These calculated values have been blurred a little, so none is exact.

With exchange and correlation described by approximate DFT-HSE06, the impurity segregation energy (interface minus bulk Si$_{0.75}$Ge$_{0.25}$) for tin substituted for germanium or silicon at the interface of Si$_{0.75}$Ge$_{0.25}$ grown on Si(110) (1.19×10¹⁴ cm⁻²) (remark: the alloy is an ordered stand-in) is about 0.0 eV.
Applied to a substitutional Mn impurity (Al or Ga site) at the Al$_{0.25}$Ga$_{0.75}$N/GaN(0001) interface (2.85×10¹⁴ cm⁻²), approximate DFT-r2SCAN gives the impurity segregation energy (interface minus bulk GaN) as -0.02 eV.
The short answer is that the approximate DFT-HSE06 impurity segregation energy (interface minus bulk In$_{0.5}$Al$_{0.5}$As) for a substitutional B impurity (Al or In site) at the In$_{0.5}$Al$_{0.5}$As/InP(001) interface (1.43×10¹⁴ cm⁻²) is about -0.2 eV.
Here the impurity segregation energy (interface minus bulk GaSb) for B in place of Ga at the interface of InAs on GaSb(001) (1.33×10¹⁴ per cm²) is given by approximate DFT-r2SCAN as about -0.06 eV.
This section concerns Sn replacing Ge or Si at the interface between Ge and the Si(001) substrate (0.84×10¹⁴ cm⁻²), whose E$_{seg}$ (from bulk Si) in approximate DFT-r2SCAN is about -0.1 eV.
Within the approximate DFT-HSE06 approximation, the impurity segregation energy (interface minus bulk In$_{0.5}$Ga$_{0.5}$As) for the hydrogen interstitial at the interface between In$_{0.5}$Al$_{0.5}$As and the In$_{0.5}$Ga$_{0.5}$As(001) substrate (1.44×10¹⁴ cm⁻²) takes the value about -0.02 eV.
Based on approximate DFT-HSE06, the impurity segregation energy (interface minus bulk Si$_{0.5}$Ge$_{0.5}$) for selenium substituted for germanium or silicon at the interface of Si$_{0.5}$Ge$_{0.5}$ grown on Si(111) (1.95×10¹⁴ cm⁻²) (remark: the alloy is an ordered stand-in) is estimated at 0.0 eV.
Checked the approximate DFT-r2SCAN impurity segregation energy (interface minus bulk InP) for a substitutional Ge impurity (Ga or In site) at the In$_{0.5}$Ga$_{0.5}$As/InP(001) interface (0.72×10¹⁴ cm⁻²) and got about -0.14 eV.
The entry for zinc substituted for germanium or silicon at the interface of Si$_{0.75}$Ge$_{0.25}$ grown on Si(001) (0.84×10¹⁴ cm⁻²) (remark: the alloy is an ordered stand-in) records the approximate DFT-r2SCAN E$_{seg}$ (from bulk Si) as about -0.3 eV.
Approximate DFT-r2SCAN | antimony substituted for germanium or silicon at the interface of Si$_{0.75}$Ge$_{0.25}$ grown on Si(110) (0.6×10¹⁴ cm⁻²) (remark: the alloy is an ordered stand-in) | E$_{seg}$ (from bulk Si) | -0.04 eV
